Surrogate-model predictions

According to surrogate HSE06 hybrid DFT, a complex of tungsten incorporated on the hafnium sublattice and the cobalt interstitial in monoclinic HfO2 (remark: shallow levels aren't counted) has an E(3+/2+) - E_VBM of 2.57 eV.